Surrogate-model predictions

formula & symmetry & case & functional & remark & result \\
\hline
CdTe & F-43m & Sn_int in the +4 charge state, zinc-blende & ML-predicted r2SCAN & - & migration barrier 1.3 eV \\
alpha-quartz SiO2 & - & nearest-neighbour configuration of a single Br atom replacing O and a single Ga atom replacing Si & ML-estimated HSE06 & - & binding energy for Br_O(-1) + Ga_Si(-1) → Br_O–Ga_Si(-2) -0.16 eV \\
wurtzite GaN & P63mc & C on N's site next to Cu on Ga's site & estimated HSE06 & shallow levels aren't counted & +1/-1 level, VBM-referenced 1.22 eV \\
diamond cubic Si & - & Co_i-N_i complex & ML-predicted HSE06 & shallow levels aren't counted & energy of the +1/0 transition above the valence band top 0.19 eV \\
alpha-aluminium oxide & R$\bar{3}$c & vanadium interstitial complexed with the beryllium interstitial & surrogate HSE06 & - & binding energy (positive means attraction) for $\mathrm{Be_{i}}^{0}$ + $\mathrm{vanadium_{i}}^{-1}$ → ($\mathrm{Be_{i}}$-$\mathrm{vanadium_{i}}$)$^{-1}$ 1.32 eV \\
ferroelectric orthorhombic HfO2 & - & one B atom in place of a host Hf atom next to In substituting for Hf & surrogate HSE06 & - & binding energy in the neutral charge state 1.09 eV \\
monoclinic ZrO2 & P21/c & Li_Zr substitution paired with a niobium atom occupying a zirconium site & ML-HSE06 & shallow levels aren't counted & ε(-3/-4) − E_V 5.07 eV \\
3C-SiC & - & scandium on the carbon site beside a potassium atom occupying a silicon site & ML-estimated HSE06 & - & complex binding energy, K_Si(-1) + Sc_C(+1) → K_Si–Sc_C(0) 3.89 eV \\